Machine-learning estimates for materials that may not exist (not first-principles results).

Zr4TaTi3B3Au (space group Cmcm) by ML-r2SCAN → ωp 2.59 eV
Ti6InCuPt4 (space group R3) by ML-r2SCAN → ωp 1.96 eV
Ta2Ge3Te8As3 (space group R-3m) by ML-r2SCAN → ωp 1.95 eV
Ni2SrSi (space group Pmmn) by ML-r2SCAN+rVV10 → ωp 4.22 eV
U2Mn2Sn (space group P4/mbm) by ML-r2SCAN → ωp 2.62 eV
SnRh15O24 (space group C2) by ML-r2SCAN → ωp 0.99 eV
Sc2Pd2Rh3 (space group C2/m) by ML-r2SCAN → ωp 3.45 eV
Pd34Sn3Cd3Tl17 (space group Cm) by ML-r2SCAN → ωp 3.14 eV
InRuCa4 (space group C2/c) by ML-r2SCAN → ωp 2.38 eV
Ga2Mg3Sc (space group Immm) by ML-r2SCAN → ωp 3.68 eV
AuRh2Sc2 (space group P4/mbm) by ML-r2SCAN → ωp 3.81 eV
Ga5Zn7Sc6YTe3 (space group P4/nmm) by ML-r2SCAN → ωp 2.79 eV
Ir5Fe3VHf2Nd (space group P3m1) by ML-r2SCAN, from the Fermi surface → mean intraband plasma frequency 2.36 eV
OsTaScSb (space group F-43m) by ML-r2SCAN → ωp 3.15 eV
BaZnGa (space group P-6m2) by ML-r2SCAN → ωp 3.95 eV
Cu2Au2Ga (space group Cmc21) by ML-r2SCAN → ωp 6.04 eV
La3Si5Ir6W2 (space group Cmcm) by ML-r2SCAN → ωp 2.19 eV
AuFe4Ag (space group Imm2) by ML-r2SCAN → ωp 5.57 eV
Rh5MnP (space group P4/mmm) by ML-r2SCAN → ωp 4.36 eV
Cr4MnSc (space group F-43m) by ML-r2SCAN → ωp 2.96 eV
AgCu3 (space group Pm-3m) by ML-r2SCAN → ωp 8.64 eV
Rh2Fe3Al9Ca2 (space group R3m) by ML-r2SCAN → ωp 2.05 eV
ScY5La2Ba2 (space group Imm2) by ML-r2SCAN → ωp 1.69 eV
PtTa2Ti3 (space group Cmmm) by ML-r2SCAN → ωp 3.94 eV